Estimated by a model fitted to DFT

According to estimated r2SCAN+rVV10, I4/mmm Sr3Ti2O7(001) on Fd-3m MgIn2S4(100) has a work of interfacial separation of 0.5 J/m^2.
At the estimated r2SCAN+rVV10 level, R-3m AgScO2(01-12) on Fm-3m SrSe(100) shows a work of interfacial separation of 0.7 J/m^2.
At the estimated r2SCAN+rVV10 level, P42/mnm RuO2(100) on R-3m NaRhO2(10-14) (remark: this method failed a lab check: work of separation) shows a work of interfacial separation of 1.4 J/m^2.
At the estimated r2SCAN+rVV10 level, a V(110) coating on LaScO3(010) (orthorhombic perovskite type) (remark: this method failed a lab check: a work of adhesion's change between two substrates) shows a work of separation (WoS) of 2.2 J/m^2.
At the estimated r2SCAN+rVV10 level, P6/mmm FeSn(0001) on P6/mmm TiB2(0001) shows a work of interfacial separation of 4.5 J/m^2.
At the estimated r2SCAN+rVV10 level, trirutile MgSb2O6(001) with a NaCl-type NaH(100) overlayer shows a work of interfacial separation of 1.3 J/m^2.
At the estimated r2SCAN+rVV10 level, tetragonal Nb5Si3(101) with a hexagonal Ru(10-11) overlayer shows a work of interfacial separation of 5.4 J/m^2.
According to estimated r2SCAN+rVV10, orthorhombic SrV2O6(001) with a tetragonal Hf3Si2(110) overlayer (remark: this method failed a lab check: work of separation) has a work of interfacial separation of 3.3 J/m^2.
At the estimated r2SCAN+rVV10 level, tetragonal Ta3B2(111) with a β′-TaRu(111) overlayer shows a work of interfacial separation of 4.8 J/m^2.
According to estimated r2SCAN+rVV10, Fd-3m Ge(100) on R-3m NaTmS2(10-14) has a work of interfacial separation of 1.1 J/m^2.
According to estimated r2SCAN+rVV10, zircon-type TbVO4(110) with a CsCl-type LiTl(100) overlayer (remark: this method failed a lab check: work of separation) has a work of interfacial separation of 1.4 J/m^2.
According to estimated r2SCAN+rVV10, tetragonal Nb3Si2(100) with a tetragonal Ta3B2(111) overlayer has a work of interfacial separation of 4.7 J/m^2.
According to estimated r2SCAN+rVV10, perovskite CaSnO3(010) with a L12 HfIr3(110) overlayer (remark: this method failed a lab check: work of separation) has a work of interfacial separation of 3.1 J/m^2.
At the estimated r2SCAN+rVV10 level, cubic SiGe(110) with a cubic Pd3Sn(111) overlayer (remark: this method failed a lab check: work of separation) shows a work of interfacial separation of 2.4 J/m^2.
According to estimated r2SCAN+rVV10, a Re(0001) coating on RuB2(110) (ruthenium diboride type) (remark: this method has passed no lab check, and failed one on pairs that react) has a work of separation (WoS) of 5 J/m^2.
According to estimated r2SCAN+rVV10, tetragonal Zr2Si(101) with a hexagonal HfB2(0001) overlayer has a work of interfacial separation of 4.8 J/m^2.